monoclinic ordered Ta0.5Nb0.5S2 (#12) by ML-r²SCAN+rVV10 -> plasmonic figure of merit −ε′/ε″ at 633 nm 0.12
SnV3O9 (Cc) by ML-hybrid DFT (HSE06) -> maximum atomic magnetic moment μ_max 0.60 Bohr magnetons
monoclinic N9H4S4 (#15) by ML-hybrid DFT (HSE06) -> estimated energy gap including spin-orbit interaction 3.53 eV
trigonal BaNb2O6 (#162) by ML-r²SCAN shifted to the HSE06 gap -> c-axis refractive index at 589 nm 1.96